Approximate values: calculated results with some random noise added.

Q: What is the approximate r2SCAN Q_d for Cr migration by the vacancy mechanism in Nb (Im-3m, bcc, on Nb's site, paired with a vacancy of Nb)? A: about 3.6 eV.
Turning to diffusion of ruthenium-site vanadium via ruthenium vacancies in Ru, the approximate r2SCAN Q_d amounts to about 4.9 eV.
If approximate r2SCAN is used for diffusion of nickel-site palladium via nickel vacancies in Ni, the resulting Q_d is about 2.80 eV.
In this work, the Q_d for Nb migration by the vacancy mechanism in Ta (Im-3m, bcc, on Ta's site, paired with a vacancy of Ta) at the approximate r2SCAN level is about 4.1 eV.
Property: Q_d; system: diffusion of molybdenum-site platinum via molybdenum vacancies in Mo; approximate r2SCAN value: about 3.9 eV.
